Calculated results with some random noise added

Q: What does approximate HSE06 give for a S_O substitution next to W on the Hf site in monoclinic HfO2 (remark: some electrons of S_O–W_Hf(-3) may be the host's own; a level of S_O–W_Hf may be missing)?
A: The -1/-3 level, VBM-referenced is 5.33 eV.

Q: What does approximate HSE06 give for a vacancy left by a missing B atom as a nearest neighbour of C at a site normally held by B in c-BN?
A: The E(+1/0) − E_VBM is 1.52 eV.

Q: What does approximate HSE06 give for the Al vacancy immediately neighbouring the Hf-on-Al substitution in θ-Al2O3 (remark: at or just beyond a band edge in HSE06)?
A: The transition level for -2/-3 relative to the VBM is 6.98 eV.

Q: What does approximate HSE06 give for the La_Hf-Ti_Hf complex in hafnon, HfSiO4?
A: The position of the -1/-2 level above the VBM is 3.88 eV.

Task: estimate the approximate HSE06 result for the Al_Hf-Ti_Hf pair in HfZrO4 (Pc) (an ordered alloy) (remark: Al_Hf–Ti_Hf can rearrange into a lower defect).
Answer: transition level above valence band (-2/-3) 4.77 eV

Task: estimate the approximate HSE06 result for a hafnium atom occupying a zirconium site next to interstitial oxygen in monoclinic ZrO2.
Answer: +2/0 charge-state transition energy above the VBM 1 eV

Task: estimate the approximate HSE06 result for one P atom in place of a host Si atom directly beside substitutional Cl on the C site in 4H-SiC (P63mc) (remark: Cl_C–P_Si(+4) may not be converged).
Answer: ε(+4/+3) referenced to the valence band edge 0.2 eV

Q: What does approximate HSE06 give for a nearest-neighbor pair of an O vacancy and a vacancy on the O site in hexagonal La2O3 (remark: v_O–v_O(+4) may not be converged)?
A: The energy of the +4/+3 transition above the valence band top is 2.99 eV.

Task: estimate the approximate HSE06 result for a complex of B replacing an Al atom and C replacing a N atom in wurtzite AlN.
Answer: +2/0 ionization level above the VBM 1 eV

Task: estimate the approximate HSE06 result for the H_i defect immediately neighbouring Zr substituting for Y in bixbyite Y2O3.
Answer: (-1/-2) level measured from the valence band maximum 5.34 eV

Q: What does approximate HSE06 give for F in place of one O atom next to a vacancy on the O site in quartz-type GeO2?
A: The transition level above valence band (+1/-1) is 3.45 eV.

Q: What does approximate HSE06 give for the 1NN complex of the Si monovacancy with P at a site normally held by Si in β-Si3N4 (remark: the host may rearrange around P_Si–v_Si(-1); the host may rearrange around P_Si–v_Si(-2); P_Si–v_Si can rearrange into a lower defect)?
A: The ε(-1/-2) referenced to the valence band edge is 3.12 eV.